{"formula": "I-42m Cu2ZnGeSe4(001) on C2/m SrBi2O4(100)", "xc": "ML-r²SCAN+rVV10", "shortest nearest-neighbor distance across the interface [Å]": 2.01}
{"formula": "Ta₄N₅(100) (I4/m)/MgMoN₂(10-12) (P6₃/mmc) junction", "xc": "ML-r²SCAN+rVV10", "shortest nearest-neighbor distance across the interface [Å]": 2.00}
{"formula": "La₂O₂S(01-11) (P-3m1)/CuCl(110) (F-43m) junction", "xc": "ML-r²SCAN+rVV10", "shortest nearest-neighbor distance across the interface [Å]": 1.91}
{"formula": "Al(111) (Fm-3m)/RuSb₂(101) (Pnnm) junction", "xc": "ML-r²SCAN+rVV10", "shortest nearest-neighbor distance across the interface [Å]": 2.57}
{"formula": "P63/mmc C(0001) on P-3m1 La2O2S(01-11), fit 2", "xc": "ML-r²SCAN+rVV10", "shortest nearest-neighbor distance across the interface [Å]": 3.17}
{"formula": "AgTcO₄(001) (I4₁/a)/Ba₃P₄(010) (Fdd2) junction", "xc": "ML-r²SCAN+rVV10", "shortest nearest-neighbor distance across the interface [Å]": 2.43}
{"formula": "Sb₂Se₃(100) (Pnma)/Ga₂Se₃(010) (Cc) junction", "xc": "ML-r²SCAN+rVV10", "shortest nearest-neighbor distance across the interface [Å]": 2.52}
{"formula": "InOF(011) (Fddd)/CuBSe₂(110) (I-42d) junction", "xc": "ML-r²SCAN+rVV10", "shortest nearest-neighbor distance across the interface [Å]": 1.47}
{"formula": "TiO₂(110) (P4₂/mnm)/Hf(10-10) (P6₃/mmc) junction", "xc": "ML-r²SCAN+rVV10", "shortest nearest-neighbor distance across the interface [Å]": 2.04}
{"formula": "Pm-3m SrTiO3(110) on F-43m GaSb(110)", "xc": "ML-r²SCAN+rVV10", "shortest nearest-neighbor distance across the interface [Å]": 1.91}
{"formula": "Ti₅Al₂C₃(0001) (R-3m)/InN(11-20) (P6₃mc) junction", "xc": "ML-r²SCAN+rVV10", "shortest nearest-neighbor distance across the interface [Å]": 1.97}
{"formula": "P42/mnm RuO2(110) on Ima2 Ca2Ga2O5(010)", "xc": "ML-r²SCAN+rVV10", "shortest nearest-neighbor distance across the interface [Å]": 1.89}
{"formula": "TiO₂(100) (P4₂/mnm)/SeO₂(100) (P4₂/mbc) junction", "xc": "ML-r²SCAN+rVV10", "shortest nearest-neighbor distance across the interface [Å]": 2.17}
{"formula": "IrF₃(01-12) (R-3c)/BaS₃(101) (P-42₁m) junction", "xc": "ML-r²SCAN+rVV10", "shortest nearest-neighbor distance across the interface [Å]": 2.25}
{"formula": "ZnSnAs₂(100) (I-42d)/PbTiO₃(110) (Pm-3m) junction", "xc": "ML-r²SCAN+rVV10", "shortest nearest-neighbor distance across the interface [Å]": 1.97}
{"formula": "Pd₃Sn(100) (Pm-3m)/PtF₄(010) (Fdd2) junction", "xc": "ML-r²SCAN+rVV10", "shortest nearest-neighbor distance across the interface [Å]": 2.19}